{"compound": "Ni4 Pd1", "space_group": "No. 87", "method": "ML-r2SCAN meta-GGA", "estimated VBM–CBM gap [eV]": 0.0}
{"compound": "RhSi/AlP(110)", "method": "ML-r²SCAN with HSE06 band edges", "remark": "this method failed a lab check", "barrier height Φ_Bn [eV]": 0.8}
{"compound": "Ga4Fe2Au2S13", "space_group": "P-1", "method": "ML-r²SCAN+rVV10", "electron effective mass m* [mₑ]": 2.4}
{"compound": "P4mm PbTiO3(210) on Pm-3m YPt3(100)", "method": "ML-r²SCAN+rVV10", "remark": "this method failed a lab check", "work per unit area to separate the interface into two free surfaces [J/m^2]": 2.3}
{"compound": "SiO2/HfO2 (amorphous, oxide dipole layer with Gd/Ca = 75/25)", "method": "ML-r2SCAN meta-GGA", "remark": "a learned potential made the glass; this method failed a lab check; the HfO2 is largely crystalline", "change in threshold voltage [V]": -0.59}
{"compound": "Sc impurity in Mo at T = 600 K", "method": "ML-r2SCAN meta-GGA", "grain boundary segregation free energy [eV]": -0.5}
{"compound": "Be1 Cd1 P4 Si2", "space_group": "No. 82", "system": "Al on the Be site (Al_{Be}), at the defect's most favorable μ limit", "method": "ML-r²SCAN with HSE06 band edges", "remark": "further charges may be stable", "midgap formation energy [eV]": -0.2}
{"compound": "Ge4 Nb2 O16 Pb1 Pr1 Rb1", "space_group": "No. 74", "method": "ML-r²SCAN0", "ε(0)": 22}